The following values are all machine-learning estimates of the named functional's results, rather than calculations or measurements. Some random noise has been added.

ML-HSE06 hybrid DFT | the vacancy-dopant cluster GeSV in Si-I | total complex binding energy (summed formation energies of the neutral constituents minus that of the neutral cluster) | about 3.7 eV
Density functional theory with ML-r2SCAN+rVV10 puts the relaxed separation energy per unit area for Sb(0001) deposited over 10.8 atoms of Cl per square nanometre on fluorite-structured SrF2(111) (remark: this method failed a lab check: a work of adhesion's change between two substrates) at 0.41 J/m^2.
Our ML-HSE06 hybrid DFT estimate of the E_bind (energy cost of separating the pair) for neutral defects for the Cu-Pd pair (Cu(i)–Pd(i)) in Si (silicon) is 0.7 eV.
What does ML-HSE06 hybrid DFT give for the binding energy Eb (neutral defects, energy released on pairing) of the Mn(Ga)–Bi(O) pair in InGaZnO₄ (indium gallium zinc oxide) (P2/m, ordered alloy phase)? about 0.1 eV.
The predicted binding energy (positive if they attract) (between neutral defects) for a nearest-neighbor Sc_Ge–Znᵢ pair in rutile GeO₂, using ML-HSE06 hybrid DFT, is about 3.6 eV.
[ML-r2SCAN meta-GGA] The segregation energy (energy change on moving the dopant from inside the semiconductor to its most stable interface site) for one N atom in place of a host Si atom at the interface of Si(110) with an overlayer of ErSi (remark: an idealized interface) is -2.50 eV.
Property: work of adhesion (energy per area to part the interface into relaxed surfaces, leaving the impurity where the energy is lower); system: an interface holding 5.9 Ti atoms per square nanometre between W(110) and bixbyite-structured Sc2O3(110) (remark: not checked against measurements); ML-r2SCAN meta-GGA value: about 2.57 J/m^2.
Going by ML-r2SCAN meta-GGA, the interfacial segregation energy for an interstitial F atom located at the SiGe(001)/Er5Si3 (Mn5Si3 type) boundary (remark: an idealized interface) should be -2.8 eV.
[ML-HSE06 hybrid DFT] The interstitial-to-cluster binding energy for diamond-cubic Ge containing one Cl atom in an interstitial position attached to a single Mg4V defect (remark: all defects neutral) is about 5.2 eV.
